Estimated by a model fitted to DFT

estimated r2SCAN+rVV10 run on Pm-3m YB6(111) on R-3 NaBiO3(0001) (remark: this method failed a lab check: work of separation) finished: W_sep = 3 J/m²
estimated r2SCAN+rVV10 run on Ba3P4(010) (Fdd2)/SrF2(110) (Fm-3m) junction finished: W_sep = 0.6 J/m²
estimated r2SCAN+rVV10 run on TiAl(110) (P4/mmm)/ThSe(100) (Fm-3m) junction finished: W_sep = 1.5 J/m²
estimated r2SCAN+rVV10 run on P63/mmc Lu(0001) on R-3m Sr2NI(0001) (remark: this method failed a lab check: work of separation) finished: W_sep = 0.6 J/m²
estimated r2SCAN+rVV10 run on Pnnm PtGe2(101) on P-62m NaO(10-10) (remark: this method failed a lab check: work of separation) finished: W_sep = 1.2 J/m²
estimated r2SCAN+rVV10 run on Fm-3m Ir(110) on I4/m Zr5Te4(110) finished: W_sep = 3.1 J/m²
estimated r2SCAN+rVV10 run on TiH2(101) (I4/mmm)/LaAlO3(11-20) (R-3c) junction (remark: this method failed a lab check: work of separation) finished: W_sep = 1.2 J/m²
estimated r2SCAN+rVV10 run on P4/mmm SrNb4O6(001) on Fm-3m Rh2P(100) finished: W_sep = 2.3 J/m²
estimated r2SCAN+rVV10 run on HfB2(10-11) (P6/mmm)/RuTe2(111) (Pa-3) junction (remark: this method failed a lab check: work of separation) finished: W_sep = 2 J/m²
estimated r2SCAN+rVV10 run on Au(111)/NbC(001) (rock salt type) stack (remark: this method has passed no lab check, and failed one on pairs that react) finished: W_sep = 1.7 J/m²
estimated r2SCAN+rVV10 run on Fd-3m TiW(100) [bcc (100)] on Fddd TiGe2(010) finished: W_sep = 3.4 J/m²
estimated r2SCAN+rVV10 run on Cu(100) (Fm-3m)/Au(100) (Fm-3m) junction finished: W_sep = 3.1 J/m²
estimated r2SCAN+rVV10 run on Pnma ZrGe(001) on Fm-3m K2PdCl6(111) (remark: this method failed a lab check: work of separation) finished: W_sep = 1.5 J/m²
estimated r2SCAN+rVV10 run on Pm-3n Nb3Sn(111) on P6/mmm ThNi2(10-10) finished: W_sep = 4.5 J/m²
estimated r2SCAN+rVV10 run on P6/mmm LaCu2(10-11) on I222 Ag2BaSnSe4(010) (remark: this method failed a lab check: work of separation) finished: W_sep = 1.4 J/m²
estimated r2SCAN+rVV10 run on MoSi2(110) (I4/mmm)/Y2BiO2(001) (I4/mmm) junction finished: W_sep = 2.7 J/m²
estimated r2SCAN+rVV10 run on Ni3N(10-11) (P6_322)/CaAg(111) (Cmcm) junction finished: W_sep = 2.8 J/m²
estimated r2SCAN+rVV10 run on Al3Sc(111)/Ti5Si3(10−10) (Mn5Si3 type) stack (remark: this method has passed no lab check, and failed one on pairs that react) finished: W_sep = 2.7 J/m²
estimated r2SCAN+rVV10 run on TaBO4(110) (I4_1/amd)/LiTa3O8(010) (C2/c) junction finished: W_sep = 0.9 J/m²
estimated r2SCAN+rVV10 run on TaC(100) (Fm-3m)/TaMoN(001) (P4/nmm) junction finished: W_sep = 3.5 J/m²
estimated r2SCAN+rVV10 run on MoO2(010) (P2_1/c)/SmRh(111) (Pm-3m) junction finished: W_sep = 2.6 J/m²
estimated r2SCAN+rVV10 run on NiSi(001) (Pnma)/RbAgO(110) (I4/mmm) junction (remark: this method failed a lab check: work of separation) finished: W_sep = 1.1 J/m²
estimated r2SCAN+rVV10 run on Re(10-11) (P6_3/mmc)/Ti2AlN(0001) (P6_3/mmc) junction finished: W_sep = 6 J/m²
estimated r2SCAN+rVV10 run on TiRu(110) (Pm-3m)/IrAs3(110) (Im-3) junction (remark: this method failed a lab check: work of separation) finished: W_sep = 3.2 J/m²
estimated r2SCAN+rVV10 run on Fm-3m La(111) on P21/c Co2Al9(101) finished: W_sep = 2.9 J/m²
estimated r2SCAN+rVV10 run on TaMoN(001) (P4/nmm)/BN(111)B (F-43m) junction (remark: this method failed a lab check: work of separation) finished: W_sep = 1.5 J/m²
estimated r2SCAN+rVV10 run on Rh(001) on YF3(111) (β-YF3 structure) (remark: this method failed a lab check: a work of adhesion's change between two substrates) finished: W_sep = 0.7 J/m²
estimated r2SCAN+rVV10 run on Li(110)/Mo-terminated Mo3Si(001) (A15 type) stack (remark: this method has passed no lab check, and failed one on pairs that react) finished: W_sep = 2.1 J/m²
estimated r2SCAN+rVV10 run on Mo5Si3(100) (I4/mcm)/Nb4N5(001) (I4/m) junction finished: W_sep = 2.8 J/m²
estimated r2SCAN+rVV10 run on CuAu3(111) (Pm-3m)/BaNb4O6(001) (P4/mmm) junction finished: W_sep = 1.2 J/m²
estimated r2SCAN+rVV10 run on R-3m HgIn(01-12) on Pm-3m Ni3Ge(100) finished: W_sep = 3 J/m²
estimated r2SCAN+rVV10 run on YSi2(103) (I4_1/amd)/ZnSe(110) (F-43m) junction (remark: this method failed a lab check: work of separation) finished: W_sep = 0.6 J/m²